Please note that all values here are machine-learned estimates of the indicated method's results, not actual calculations or measurements. Some random noise has been added.

With exchange and correlation described by estimated r2SCAN, the bulk-to-interface segregation energy for the Ti interstitial at the junction of ScZn and Si(001) (remark: an idealized interface) is -2.4 eV.
The segregation energy (minimum dopant energy over interface sites minus its energy within the semiconductor) that estimated r2SCAN assigns to a substitutional In atom at the plane of contact between PdGe (MnP type) and Si(111) (remark: an idealized interface) is -1.6 eV.
The predicted interface segregation energy (lowest-energy interface site minus semiconductor bulk site) for an interface between Sb (arsenic type) and Si(001) containing Al substituting for Si (remark: an idealized interface), using estimated r2SCAN, is -1.1 eV.
The estimated r2SCAN result for the segregation energy (best interface site versus semiconductor bulk, negative values favour pile-up) of Bi occupying one Si site at the boundary between Si(110) and a film of TiIr (remark: an idealized interface) is about -1.61 eV.
Next is a substitutional Te atom at the junction of PdTe and Si(111) (remark: an idealized interface), where estimated r2SCAN puts the solute segregation energy (energy with the dopant at its preferred interface site less that with it in the semiconductor) at -2.2 eV.
Entry for Ge at a site normally held by Si at the junction of TiPt3 and Si(001) (remark: an idealized interface): estimated r2SCAN segregation energy (minimum dopant energy over interface sites minus its energy within the semiconductor) = -0.2 eV.
Estimated interfacial dopant segregation energy for the VPd3/SiGe(001) heterointerface hosting interstitial Cl (remark: an idealized interface) (estimated r2SCAN): -2.3 eV.
Based on estimated r2SCAN, the interface segregation energy (referenced to the dopant inside the semiconductor, negative if the best interface site attracts it) for a single vanadium interstitial placed at the TiSi (FeB type)-on-Ge(111) interface (remark: an idealized interface) is estimated at -2.3 eV.
The segregation energy (best interface site versus semiconductor bulk, negative values favour pile-up) for substitutional Sb at the interface of Ti3Cu4 (relaxed from COD 1525233) on Si(110) (remark: an idealized interface), according to estimated r2SCAN, is -1.15 eV.
Property: segregation energy (negative when the best interface site is more stable than a site inside the semiconductor); system: the Te_Si substitutional defect at an interface site in the Mg/Si(110) stack (remark: an idealized interface); estimated r2SCAN value: -1.7 eV.
Method: estimated r2SCAN; property: segregation energy (negative when the best interface site is more stable than a site inside the semiconductor); structure: substitutional Sb at the boundary between Ge(111) and a film of Sn (remark: an idealized interface); value: -1.10 eV.
Within the estimated r2SCAN approximation, the dopant segregation energy (best interface site relative to the semiconductor interior, negative if the interface is preferred) for the ScRh/Si(001) interface with an interstitial W atom (remark: an idealized interface) takes the value about -2.2 eV.
For the dopant segregation energy of the NbAl3/Si(111) heterointerface hosting a substitutional Bi atom (remark: an idealized interface), estimated r2SCAN yields about -1.3 eV.
Going by estimated r2SCAN, the interface segregation energy (lowest-energy interface site minus semiconductor bulk site) for interstitial O at the NiGe/Si(110) interface (remark: an idealized interface) should be about -0.2 eV.
What does estimated r2SCAN give for the bulk-to-interface transfer energy (dopant energy at the best interface site minus that in the semiconductor) of Se on the Si sublattice at the interface between Pb and Si(110) (remark: an idealized interface)? -2.4 eV.
Our estimated r2SCAN estimate of the segregation energy (dopant energy at the best interface site minus that inside the semiconductor) for the Se-on-Si substitution at an interface site in the YAu/Si(110) stack (remark: an idealized interface) is -2.37 eV.
For the Hf2Au/Si(110) interface with Mg on the Si sublattice (remark: an idealized interface), the estimated r2SCAN segregation energy per dopant atom is -2.4 eV.
What does estimated r2SCAN give for the segregation energy (minimum dopant energy over interface sites minus its energy within the semiconductor) of a single Ni interstitial at the interface of Ru2Si (Co2Si type) on SiGe(001) (remark: an idealized interface)? -1.1 eV.
